These calculated values have been blurred a little, so none is exact

compound & space group & case & theory & remark & result \\
\hline
GaN (gallium nitride) & - & complex formed by F in an interstitial position and a substitutional As impurity at the N site ($\mathrm{F_{i}}$–$\mathrm{As_{N}}$) & approximate HSE06 hybrid DFT & the host may rearrange around As_N–F_i(+1); As_N–F_i can rearrange into a lower defect; the host may rearrange around As_N–F_i(+3) & transition level above valence band (+3/+1) 0.61 eV \\
β-gallium oxide & C2/m & complex formed by Li in an interstitial position and a substitutional Li impurity at the Ga site ($\mathrm{Li_{i}}$–$\mathrm{Li_{Ga}}$) & approximate HSE06 hybrid DFT & - & transition level above valence band (+1/0) 0.98 eV \\
m-hafnium oxide & - & complex formed by a substitutional S impurity at the O site and a substitutional Ba impurity at the Hf site ($\mathrm{S_{O}}$–$\mathrm{Ba_{Hf}}$) & approximate HSE06 hybrid DFT & - & transition level above valence band (+2/0) 1.94 eV \\
ZnO (zinc oxide) & - & complex formed by the Zn vacancy and a substitutional Li impurity at the Zn site ($\mathrm{V_{Zn}}$–$\mathrm{Li_{Zn}}$) & approximate HSE06 hybrid DFT & - & transition level above valence band (0/-1) 0.71 eV \\
α-Al2O3 & R-3c & F on O's site next to interstitial O & approximate HSE06 hybrid DFT & the host may rearrange around F_O–O_i(+2); the host may rearrange around F_O–O_i(+1) & transition level above valence band (+2/+1) 0.97 eV \\
ordered Hf$_{0.5}$Zr$_{0.5}$O$_{2}$ & Pc & complex formed by a substitutional N impurity at the O site and a substitutional Ga impurity at the Hf site ($\mathrm{N_{O}}$–$\mathrm{Ga_{Hf}}$), ordered alloy structure & approximate HSE06 hybrid DFT & - & transition level above valence band (+2/+1) 2.45 eV \\
InGaZnO$_{4}$ (IGZO) & P2/m & Zn on the Ga site ($\mathrm{Zn_{Ga}}$), ordered alloy structure & approximate HSE06 hybrid DFT & - & transition level above valence band (+1/0) -0.32 eV \\
Si (silicon) & - & complex formed by a substitutional Te atom and a substitutional Au atom ($\mathrm{Te_{Si}}$–$\mathrm{Au_{Si}}$) & approximate HSE06 hybrid DFT & - & transition level above valence band (+1/0) 1.23 eV \\
zinc-blende CdTe & F-43m & Ga on Cd's site next to Ga on Cd's site & approximate HSE06 hybrid DFT & - & transition level above valence band (+2/0) 1.5 eV \\
monoclinic zirconia & P2$_{1}$/c & complex formed by a substitutional Sr impurity at the Zr site and a substitutional Si impurity at the Zr site ($\mathrm{Sr_{Zr}}$–$\mathrm{Si_{Zr}}$) & approximate HSE06 hybrid DFT & the host may rearrange around Si_Zr–Sr_Zr(0) & transition level above valence band (0/-2) 1.84 eV \\
h-boron nitride & - & complex formed by N on the B site and a substitutional C impurity at the B site ($\mathrm{N_{B}}$–$\mathrm{C_{B}}$) & approximate HSE06 hybrid DFT & - & transition level above valence band (0/-1) 4.54 eV \\
2H-molybdenum disulfide & P6$_{3}$/mmc & complex formed by the S vacancy and a substitutional P impurity at the S site ($\mathrm{V_{S}}$–$\mathrm{P_{S}}$) & approximate HSE06 hybrid DFT & - & transition level above valence band (0/-1) 0.06 eV \\
4H-SiC & P63mc & C on Si's site next to interstitial N & approximate HSE06 hybrid DFT & C_Si–N_i(0) can rearrange into a lower defect; C_Si–N_i(-1) can rearrange into a lower defect; C_Si–N_i can rearrange into a lower defect & transition level above valence band (0/-1) 2.06 eV \\
α-quartz germanium dioxide & - & complex formed by the O vacancy and a substitutional Al impurity at the Ge site ($\mathrm{V_{O}}$–$\mathrm{Al_{Ge}}$) & approximate HSE06 hybrid DFT & - & transition level above valence band (0/-1) 3.58 eV \\
cubic diamond (carbon) & - & complex formed by a substitutional Mg atom and a substitutional Ge atom ($\mathrm{Mg_{C}}$–$\mathrm{Ge_{C}}$) & approximate HSE06 hybrid DFT & - & transition level above valence band (+1/0) 0.33 eV \\
cubic yttrium oxide & - & substitutional Zr impurity at the Y site ($\mathrm{Zr_{Y}}$) & approximate HSE06 hybrid DFT & - & transition level above valence band (0/-1) 5.38 eV \\
2H-WS2 & P63/mmc & Cl on S's site next to a vacancy of W & approximate HSE06 hybrid DFT & - & transition level above valence band (-1/-2) 1.33 eV \\
GaAs (gallium arsenide) & - & complex formed by a substitutional Te impurity at the As site and Ga on the As site ($\mathrm{Te_{As}}$–$\mathrm{Ga_{As}}$) & approximate HSE06 hybrid DFT & - & transition level above valence band (+1/0) 1.03 eV \\